Properties predicted by machine learning for possibly hypothetical materials (not first-principles results):

ML-DFT-r2SCAN predicts that the (101) surface of Cu11Au7Ga2 (P1) has a specific surface energy of 1.21 J m-2.
ML-r2SCAN+rVV10 with HSE06 band edges gives single-layer α-In<sub>2</sub>Se<sub>3</sub> (tetrahedral indium down) on a HfSiS electrode (remark: this method failed a lab check) a Schottky barrier height for electrons of 0.68 eV.
ML-HSE06+SOC gives Si/In0.5625Al0.25Ga0.1875As on InP(001) (remark: this method failed a lab check) an electron barrier from Si into In<sub>0.5625</sub>Al<sub>0.25</sub>Ga<sub>0.1875</sub>As of 0.36 eV.
ML-r2SCAN with HSE06 band edges predicts that NbSi2 on N-terminated diamond(110) (remark: this method failed a lab check) has a Schottky barrier height for electrons of 2.54 eV.